Cd2P2O7 (space group P-1), (011) surface | ML-r2SCAN+rVV10 | E_vac − E_VBM: 7.7 eV
(13-1) Sn2Cu2La surface (space group C2/m, monoclinic) | ML-r2SCAN+rVV10 | work function: 4.0 eV
NbPd3 on Ga2AsP(001) | ML-r2SCAN | interfacial energy γ: 0.6 J/m²
Zn2CdCaO4 (space group P-3m1, trigonal) | ML-HSE06 | predicted band-gap energy: 2.4 eV
Sn2Ca5Te2 (space group Cmce, orthorhombic) | ML-r2SCAN+rVV10 | electron effective mass: 1.0 m₀
W3Pt3Ir4Co2 (space group Fm-3m, cubic) | ML-r2SCAN | intrinsic resistivity at 300 K: 34 μΩ cm
Nb2B3(010) deposited on AgInTe2(001) | ML-r2SCAN+rVV10 with HSE06 band edges (remark: this method failed a lab check) | n-type barrier height: 0.4 eV
(10-13) Fe3Y surface (space group P63/mmc, hexagonal) | ML-r2SCAN | surface energy per unit area: 1.8 J/m²
ZnSe/In0.375Al0.625As0.125P0.875 on InP(001) | ML-HSE06 + spin-orbit coupling (remark: this method failed a lab check) | conduction band offset (In0.375Al0.625As0.125P0.875 relative to ZnSe): 0.1 eV
BiNiCuS3 (space group P212121, orthorhombic), S vacancy, at the defect's most favorable μ limit | ML-r2SCAN with HSE06 band edges (remark: further charges may be stable) | defect formation energy at mid-gap: 1.3 eV
UCuPb2S5 (space group Cmc21, orthorhombic), neutral Pb vacancy, Pb-rich regime | ML-r2SCAN | defect formation energy: 2.1 eV
Y2SnPdCS2 (space group I-4m2) | ML-r2SCAN+rVV10 | predicted band-gap energy: 0.0 eV
AlPd6Mn (space group P4/mmm, tetragonal) | ML-r2SCAN | formation energy: -0.5 eV atom⁻¹
Rh6Zr5Mg (space group Immm, orthorhombic) | ML-r2SCAN | formation energy: -0.8 eV atom⁻¹
CGSe (CuGaSe2) (space group I-42d, tetragonal), Si-on-Ga substitution | ML-r2SCAN with HSE06 band edges (remark: further charges may be stable) | (+1/0) thermodynamic transition level above the valence band edge: 1.4 eV
(011) GaAu3BaS4 surface (space group P21/c, monoclinic), from the bulk band edges | ML-HSE06 | E_vac − E_VBM: 5.6 eV
Al2SrAs2 (space group R-3m, rhombohedral) | ML-r2SCAN+rVV10 | electron effective mass: 0.3 m₀
ordered MgTe0.25S0.75 (space group Pmn21, orthorhombic) | ML-r2SCAN | ion-clamped dielectric constant (r²SCAN): 4.1
amorphous SiO2/HfO2 stack with an oxide layer whose cations are 75% barium and 25% carbon | ML-r2SCAN (remark: a learned potential made the glass; this method failed a lab check; the HfO2 is largely crystalline) | V_th shift: -1.29 V
Ga27AsP26 (space group F-43m) | ML-r2SCAN | ion-clamped dielectric constant (r²SCAN): 9
P63/mmc Ti(0001) on P42/mnm TiO2(110) | ML-r2SCAN+rVV10 with HSE06 band edges (remark: this method failed a lab check) | n-type barrier height: 0.3 eV
MgGeB2O6 (space group R-3, rhombohedral), native O interstitial | ML-HSE06 (remark: further charges may be stable) | (+1/0) thermodynamic transition level above the valence band edge: 1.0 eV
Os(0001) on top of CaWO4(112) | ML-r2SCAN+rVV10 with HSE06 band edges | n-type barrier height: 1.6 eV
Si0.09375Ge0.90625/Si0.96875Sn0.03125 on Si0.75Ge0.25(001) | ML-HSE06 + spin-orbit coupling (remark: this method failed a lab check) | valence band offset (Si0.09375Ge0.90625 relative to Si0.96875Sn0.03125): 0.8 eV